Within ML-r2SCAN, CuGeSiP3 (space group Cm) is found to have a theoretical density of 3.90 g/cm³.